Estimates for ideal, clean interfaces

Crystal; Method; Remark; Result
film of AlB2(0001) [P6/mmm] on MgO2H2(0001) [P-3m1]; ML-estimated r2SCAN+rVV10; this method failed a lab check: work of separation; work of separation per unit area 0.46 J m-2
TaN(110) (rock salt type) covered by Li(110); ML-estimated r2SCAN+rVV10; this method has passed no lab check, and failed one on pairs that react; interface separation energy 2.53 J m-2
film of ZrB2(10-11) [P6/mmm] on CaTi2O4(021) [Cmcm]; ML-estimated r2SCAN+rVV10; -; work of separation per unit area 2.74 J m-2
film of PdTe(0001) [P6_3/mmc] on YGe3(001) [Cmcm]; ML-estimated r2SCAN+rVV10; -; work of separation per unit area 2.55 J m-2